Estimates, from a fitted model

# ML-estimated a lattice parameter [Angstrom]; ML-estimated melting point T_m [kelvin]
I₃NaNi (P6₃cm, hexagonal): 7.44, 790
LuNTi (F4̄3m, cubic): 3.619, 2300
AlCo₄Ho (P6/mmm, hexagonal): 5.070, 1600
Yb3Ag2Ge3 (P42/nnm): 6.42, 1400
AuSb₅Tb (P4/mmm, tetragonal): 4.741, 1000
InMo₄Se₄Te₄ (F4̄3m, cubic): 10.63, 1400
AlCr₄Cu₃O₁₂ (Im3̄, cubic): 7.19, 1600
Ti₀.₀₉Hf₀.₉₁Te₂ (P3̄m1, trigonal): 3.948, 1600